Machine-learned estimates follow: all values approximate what the named method would give, and none is a calculation or measurement. Some random noise has been added.

In the case of an interface between Bi (arsenic type) and Ge(111) containing Si occupying one Ge site (remark: an idealized interface), the dopant segregation energy (best interface site relative to the semiconductor interior, negative if the interface is preferred) from ML-predicted r2SCAN is 0.33 eV.
Within the ML-predicted r2SCAN approximation, the interfacial segregation energy (energy at the preferred interface site, taking the semiconductor interior as zero) for one Cu atom in an interstitial position at the SiGe(110) face beneath a layer of ScGe (CrB type) (remark: an idealized interface) takes the value about -1.1 eV.
ML-predicted r2SCAN | the amorphous Al2Ti2O7/Si(001) interface with interstitial Fe (remark: an idealized interface; a learned potential made the glass) | segregation energy | 0.19 eV
The dopant segregation energy (positive if the dopant prefers the semiconductor interior to every interface site) obtained with ML-predicted r2SCAN for a single O interstitial at the plane of contact between ZrRh3 and Si(001) (remark: an idealized interface) is about -0.2 eV.
For the interface segregation energy for an extra B atom between lattice sites at the interface between Pt3In and Si(110) (remark: an idealized interface), the ML-predicted r2SCAN value is -2.7 eV.
The value we adopt for the ML-predicted r2SCAN energy of segregation (dopant at the optimal interface site minus dopant in the semiconductor) of an extra Na atom between lattice sites sitting between the VGe2 (CrSi2 type) film and the Si(110) surface (remark: an idealized interface) is -2.0 eV.
Property: dopant segregation energy (positive if the dopant prefers the semiconductor interior to every interface site); system: the Bi/Si(001) interface with the Fe interstitial (remark: an idealized interface); ML-predicted r2SCAN value: -0.8 eV.
We consider interstitial W where Ag meets SiGe(001) (remark: an idealized interface), for which the ML-predicted r2SCAN segregation energy (best interface site versus semiconductor bulk, negative values favour pile-up) is -0.8 eV.
The segregation energy per dopant atom that ML-predicted r2SCAN assigns to VGe2 on Si(111) with a substitutional P atom at the interface (remark: an idealized interface) is about -1.1 eV.
For amorphous Al2Hf2O7 on Si(001) with substitutional Zn at the interface (remark: an idealized interface; a learned potential made the glass), ML-predicted r2SCAN gives the bulk-to-interface transfer energy (dopant energy at the best interface site minus that in the semiconductor) as 0.1 eV.
Density functional theory with ML-predicted r2SCAN puts the dopant segregation energy (positive if the dopant prefers the semiconductor interior to every interface site) for W at an interstitial site at the buried interface of Pt-covered Si(110) (remark: an idealized interface) at -1.7 eV.
System: an extra Hf atom between lattice sites at the plane of contact between Ca (fcc) and Si(110) (remark: an idealized interface); functional: ML-predicted r2SCAN; minimum segregation energy (interface minus semiconductor interior, at the most favourable site): -2.0 eV.
Applied to an interstitial Hf atom at the interface of Si(001) with an overlayer of Nb3Rh (remark: an idealized interface), ML-predicted r2SCAN gives the interfacial segregation energy as -2.86 eV.
The ML-predicted r2SCAN prediction for the bulk-to-interface transfer energy (dopant energy at the best interface site minus that in the semiconductor) of an interstitial Ru atom at the Si(110) face beneath a layer of Ti (remark: an idealized interface) is -2.6 eV.
With ML-predicted r2SCAN, the bulk-to-interface segregation energy for the Pd interstitial at the Ta5Si3/Ge(001) interface (remark: an idealized interface) is -1.8 eV.
The short answer is that the ML-predicted r2SCAN segregation energy per atom (most stable interface position minus a position inside the semiconductor) for an interstitial H atom at the interface between amorphous Ga2O3 and Si(001) (remark: an idealized interface; a learned potential made the glass) is -1.19 eV.
Within ML-predicted r2SCAN, the interface segregation energy (referenced to the dopant inside the semiconductor, negative if the best interface site attracts it) for the Pt2Sn3/Si(110) heterointerface hosting an interstitial Ni atom (remark: an idealized interface) comes to -1.41 eV.
